| formula | symmetry | theory | ωp,min [eV] |
|---|---|---|---|
| La3Cu4Ag2 | #12 | ML-r²SCAN | 3.73 |
| Ba2CaAl6 | P-3m1 | ML-r²SCAN | 2.74 |
| Na8Ca2Se | #123 | ML-r²SCAN | 2.73 |
| TiTaMoCd | #99 | ML-r²SCAN | 3.25 |
| CaY3Ta2Si8B4 | #10 | ML-r²SCAN | 1.94 |
| Ir5In2B4 | Cm | ML-r²SCAN | 2.00 |
| Sc3Au3Ga8 | Immm | ML-r²SCAN | 2.43 |
| Pb2CdBiO6 | P21/c | ML-r²SCAN | 1.20 |
| La5Ta4NbSbRh | #166 | ML-r²SCAN | 2.37 |
| Zn7GaPt16W8 | #164 | ML-r²SCAN | 2.94 |
| Y2Rh4InAs3 | #115 | ML-r²SCAN | 2.96 |
| Sn5As4P | I4/mmm | ML-r²SCAN | 7.76 |